formula; method; remark; unrelaxed work of separation [J/m2]
NiPd on an a-Al2O3 substrate, with 2 interfacial O atoms per nm²; ML-r²SCAN; a learned potential made the glass; 1.67
crystalline Pt3Nb on an a-HfO2 substrate; ML-r²SCAN; a learned potential made the glass; 3.00
AlRh on an a-HfSiO4 substrate; ML-r²SCAN; a learned potential made the glass; 1.12
HfBa on an a-ZrO2 substrate; ML-r²SCAN; a learned potential made the glass; 2.82
crystalline MoScN2 on an a-ZrO2 substrate; ML-r²SCAN; a learned potential made the glass; 2.20
crystalline Al3Re on an a-ZrO2 substrate, with 2 interfacial O atoms per nm²; ML-r²SCAN; a learned potential made the glass; 2.98
crystalline Hf3WC4 on an a-Al2O3 substrate, with 4.5 interfacial O atoms per nm²; ML-r²SCAN; a learned potential made the glass; 2.74
largely disordered Ca3Ni on an a-HfSiO4 substrate; ML-r²SCAN; a learned potential made the glass; 2.91
crystalline Nb3Au on an a-ZrO2 substrate; ML-r²SCAN; a learned potential made the glass; 3.21
Be3Zr on an a-SiO2 substrate; ML-r²SCAN; a learned potential made the glass; 2.56
FeNi on an a-Al2O3 substrate, with 7 interfacial O atoms per nm²; ML-r²SCAN; a learned potential made the glass; 2.21
LaNi on an a-ZrO2 substrate; ML-r²SCAN; a learned potential made the glass; 3.38